Estimates, from a fitted model

# ML-estimated Hill shear modulus [GPa]; ML-estimated bulk modulus [gigapascals]
MgSb, 23, 42.1
Rb0.06Na0.94Cl, 14, 24.4
Mg3Sc0.7462Sb0.2488Bi0.995Te0.01, 29, 51
Ti$_3$AlLiO$_8$, 65, 135
Zr$_3$As$_4$, 61, 118
Sn$_2$FeNaO$_6$, 77, 167
Zr2Al0.27Sb0.73C, 90, 142
Ca$_{0.9}$La$_{0.1}$FeAs$_2$, 40, 69
ZrTi$_2$Pd$_{0.2}$Ni$_{3.8}$Sb$_4$, 58, 112
NiCs$_2$Br$_4$, 5.5, 11.9
SrSi$_2$FeO$_6$, 54, 108
DyPrSi, 36, 61
Mg1.88Zn0.12Si0.49Sn0.5Bi0.01, 37, 48.7
Ti2AlC0.64N0.36, 120, 152
MoScZr, 33, 99
SnYb$_2$O, 36, 76
Gd2CaFe2O7, 75, 167
C$_{3.97}$Si$_{0.03}$, 529, 438
Al0.8Co1.264Cu5.056Mo0.88, 64, 167
MgGeAs$_2$, 27, 63
Ta0.27V0.03Ti0.69Cr2.01, 80, 199
Sc3PrS6, 39, 83
NiRhFe, 75, 191
Ti$_2$BN, 180, 245